| Formula | Symmetry | Theory | Hole mass [m_e] |
|---|---|---|---|
| O7Te2Tl2 | #74 | ML-DFT-r2SCAN | 2.11 |
| CaO6Sr5 | #12 | ML-DFT-r2SCAN | 1.64 |
| ZnH18C21N4O7 | #14 | ML-r2SCAN+rVV10 | 8.0 |
| Ge2H3N3O4SZn | #2 | ML-r2SCAN+rVV10 | 5.4 |
| LiP10 | P-1 | ML-r2SCAN+rVV10 | 1.48 |
| As7S6Sb | #13 | ML-DFT-r2SCAN | 1.78 |
| C22H10Cl4N2 | #2 | ML-r2SCAN+rVV10 | 4.9 |
| Ba2BeCaOS3 | #10 | ML-r2SCAN+rVV10 | 1.11 |
| NaSSe2Sn | #2 | ML-r2SCAN+rVV10 | 1.29 |
| Ca5Cl12Sn | #12 | ML-r2SCAN+rVV10 | 5.3 |
| K3Al2ScSe6 | Cmmm | ML-r2SCAN+rVV10 | 0.83 |
| BeSi3As2 | I-4m2 | ML-DFT-r2SCAN | 0.35 |